Compound & Space group & Functional & ρλ product along the best axis [×10⁻¹⁶ Ω m²] \\
\hline
Cu11Rh9 & P2/m, No. 10 & ML-DFT (r2SCAN) & 7.7 \\